1. monoclinic IrPS4 in C2/m, 300 K: ML-r²SCAN+rVV10 100 × τ_4ph⁻¹/τ_total⁻¹ for heat-carrying modes 3.43